Properties predicted by machine learning for materials that may not exist:

amorphous B68Ta32 oxide | ML-r²SCAN with HSE06's shift (remark: a learned potential made the glass; this method failed a lab check) | predicted Tauc gap 5.13 eV